Machine-learning estimates, not calculations

Calculations on ZrH2 (101) with a LaPb3 (111) overlayer with ML-predicted r2SCAN+rVV10 yield a W_sep of 1.39 J m-2.
With ML-predicted r2SCAN+rVV10, we obtain for ZnSe (110) with a Cr5B3 (101) overlayer (remark: this method failed a lab check: work of separation) a W_sep of 2.11 J m-2.
Calculations on MoSi2 (001) with a NdTe (100) overlayer with ML-predicted r2SCAN+rVV10 yield a W_sep of 1.87 J m-2.
Calculations on LaScO3 (100) with a Hf (10-11) overlayer with ML-predicted r2SCAN+rVV10 (remark: this method failed a lab check: work of separation) yield a W_sep of 2.06 J m-2.
Calculations on P63/mmc Ti2AlN(0001) on P42/mnm ZnF2(100) with ML-predicted r2SCAN+rVV10 (remark: this method failed a lab check: work of separation) yield a W_sep of 3.27 J m-2.
Calculations on CaCN2 (11-20) with a ZrNi3 (10-11) overlayer with ML-predicted r2SCAN+rVV10 (remark: this method failed a lab check: work of separation) yield a W_sep of 1.32 J m-2.
With ML-predicted r2SCAN+rVV10, we obtain for IrGe4 (10-10) with a TiAl (101) overlayer a W_sep of 2.93 J m-2.
Calculations on Pm-3m VTc(110) on F-43m InAs(110) with ML-predicted r2SCAN+rVV10 (remark: this method failed a lab check: work of separation) yield a W_sep of 2.59 J m-2.